Neural-network predictions (not calculations)

* AlTa/amorphous ZrO₂, with 7 O/nm² at the interface: ML-r2SCAN meta-GGA (remark: a learned potential made the glass) unrelaxed work of separation 2.88 J/m²
* ZrNbAl3Rh [R-3m]: ML-r2SCAN meta-GGA shear modulus 97 GPa
* Sn4ZnSi3 [P4/nbm]: ML-r2SCAN meta-GGA estimated band gap 0.00 eV
* a-MoHfSiP (atomic ratio Mo:Hf:Si:P = 22:6:5:67): ML-r2SCAN meta-GGA (remark: a learned potential made the glass; the modulus is about 15% above a fully relaxed glass's) Young's modulus 118 GPa
* β-Al₀.₅In₀.₂₅Ga₁.₂₅O₃/β-(AlₓIn₁₋ₓ)₂O₃ (x = 0.75) heterojunction on β-Al₁.₂₅In₀.₅Ga₀.₂₅O₃(001): an ML model of a dielectric-dependent hybrid+SOC (remark: this method failed a lab check) hole barrier from the first layer into the second 0.38 eV
* Pt₃Sn (111) in contact with ZrO₂ (001) (baddeleyite structure): ML-r2SCAN+rVV10 with HSE06 band edges electron barrier 1.70 eV
* Nb₈Cr₃GaFe₉Si₃ [Cmce, No. 64]: ML-r2SCAN meta-GGA formation energy -0.22 eV per atom
* C₁₁H₁₀Br₂O₃ [P2₁, No. 4]: ML-r2SCAN+rVV10 electron effective mass 6.9 electron masses
* Be2PN3 [Cc], temperature: 300: ML-r2SCAN meta-GGA mean lattice thermal conductivity with one isotope of each element at 300 K by the Boltzmann equation in r2SCAN 143 W/(m K)
* CaIr₂P₂ [P3₂21, No. 154], point defect Hᵢ: ML-HSE06 hybrid DFT (remark: further charges may be stable) transition level above valence band (+1/0) 0.66 eV
* amorphous Bi67Cu27B6 oxide: ML-r2SCAN meta-GGA (remark: a learned potential made the glass) static dielectric constant 22.9
* a-Si$_{0.58}$P$_{0.23}$Y$_{0.19}$O$_{2.02}$: ML-r2SCAN with HSE06's shift (remark: a learned potential made the glass; this method failed a lab check) estimated Tauc gap 6.91 eV